Estimates, from a fitted model

For each compound: ML-estimated band gap [eV]; ML-estimated volume per atom [Å³]; ML-estimated enthalpy of formation ΔH_f [eV/atom]
NiAg2S2: 0.60 16.7 -0.26
Tl3CuPb2Se12: 0.93 27 -0.23
Cd0.91SeZn0.09: 1.77 28 -0.73
SrV2CdO7: 2.75 14.1 -2.5
ScRb(PSe3)2: 1.88 29 -0.9
Mo2GeH4O10: 3.73 11.5 -1.6
Fd-3m Fe2Si0.1Ge0.9O4: 2.32 10.5 -1.8
Cu1.9Li0.1ZnSnS4: 1.49 20 -0.61
K3Cd4SiSb5: 0.76 31 -0.32
InSb0.02As0.98: 0.37 28 -0.29
CoC2(ON)2: 3.86 13.0 -0.49
Co3AsSe4Br: 1.34 21 -0.39
Tl0.8In0.79Sn0.21Se2: 1.73 29 -0.54
Sr2Mg2MnS2O2: 2.41 17.3 -2.3
HoNb2VSe10: 0.58 23 -0.9
I41/amd Eu0.01Sc0.99PO4: 7.09 10.6 -3.3
In0.89Ga0.11As: 0.49 27 -0.30
CeSO: 2.15 18.2 -3.0
Ag1.8Tl0.2PdO2: 0.66 13.9 -0.41
CaTeW2O9: 3.81 13.5 -2.2
LiSbZnO4: 3.78 10.9 -1.9
N0.08C1.92H3: 3.66 8.4 -0.06
SrSiAg2Se4 (I-42m, #121): 1.59 25 -0.9
AgNb2FS10: 1.58 21 -0.73